Values estimated by a neural network for materials that may not exist

Task: estimate the ML-r2SCAN result for a neutral Os vacancy (VOs) in MnOsNiGe (space group F-43m) (Os-rich).
Answer: formation energy -0.23 eV

Task: estimate the ML model of a dielectric-dependent hybrid with spin–orbit coupling result for the AgNbO3/Pb0.5Sr0.5HfO3 interface on PbHfO3(001) (remark: this method failed a lab check).
Answer: electron barrier from the first layer into the second 2.08 eV

Task: estimate the ML-r2SCAN result for a dilute Cu solute in Mo (space group Im-3m).
Answer: heat of solution from its element 1.12 eV

Task: estimate the ML-r2SCAN result for SrRhZn (space group Pnma).
Answer: resistivity at 300 K 24.4 μΩ cm

Task: estimate the ML-r2SCAN result for LuScO3(20-23) (space group P63/mmc) (from the bulk band edges).
Answer: ionization potential 5.75 eV

Task: estimate the ML-r2SCAN result for Y3Si5 (space group P-62c).
Answer: estimated band gap 0.00 eV

Task: estimate the ML-r²SCAN+rVV10 result for cubic PbS(100) deposited on trigonal CaMg2N2(10-11) (remark: this method failed a lab check).
Answer: work of separation 0.80 J/m²

Task: estimate the ML-r²SCAN+rVV10 result for Rb3CeBi3S8 (space group R-3m).
Answer: mean electron effective mass 31 electron masses

Task: estimate the ML-r²SCAN+rVV10 with HSE06 band edges result for P63/mmc Ti(0001) on Cmce LaOS(110) (remark: this method failed a lab check).
Answer: electron barrier 1.14 eV

Task: estimate the ML-r²SCAN+rVV10 with HSE06 band edges result for the Cu3Au(111)/monolayer WS2 junction (remark: this method failed a lab check).
Answer: electron barrier 0.60 eV

Q: What does ML-r2SCAN give for HfZrPt4Al2 (space group P-6m2)?
A: The bulk modulus is 193 GPa.

Task: estimate the ML-r2SCAN result for CuGaTi2O6 (space group C2/m).
Answer: hole mass 6.7 m_e

Q: What does ML-r²SCAN+rVV10 with HSE06 band edges give for a Tl(0001) coating on baddeleyite-structured HfO2(001)?
A: The electron barrier is 1.36 eV.

Task: estimate the ML-r2SCAN result for SrYO(BO3) (space group P-62m).
Answer: mean electron effective mass 0.60 electron masses

Task: estimate the ML-r2SCAN result for amorphous Zr38P11Te34Sn17 (remark: a learned potential made the glass).
Answer: static dielectric constant 25.6

Q: What does ML-DD-RSH-CAM give for Os on the As site (OsAs) in CuAl3As2Se2 (space group P-4m2) (remark: further charges may be stable)?
A: The transition level above valence band (0/-1) is 1.18 eV.

Q: What does ML-r²SCAN+rVV10 give for C12H11Br2NO4 (space group P-1)?
A: The hole mass is 7.8 m_e.

Task: estimate the ML-r2SCAN result for Ru/Ba site exchange in BaRuO3 (space group Pnma) (charge: 0).
Answer: energy to exchange two nearby atoms 5.49 eV

Task: estimate the ML-r²SCAN+rVV10 with HSE06 band edges result for a La(111) coating on CuAlO2(01−12).
Answer: electron barrier 1.31 eV

Task: estimate the ML-r2SCAN result for a neutral Ga vacancy (VGa) in NiGa3 (space group P42/mnm) (Ga-rich).
Answer: formation energy 0.18 eV

Task: estimate the ML-r²SCAN+rVV10 result for CsFeSe2(130) (space group C2/c).
Answer: surface energy 0.25 J/m²

Q: What does ML-r2SCAN give for Ta4TiGe6IrC2 (space group Cm)?
A: The bulk modulus is 185 GPa.

Q: What does ML-r2SCAN give for Cs3TeI(110) (space group Pnma)?
A: The surface energy is 0.13 J/m².

Task: estimate the ML-r2SCAN result for TiNb15B16 (space group P4/mmm).
Answer: estimated band gap 0.00 eV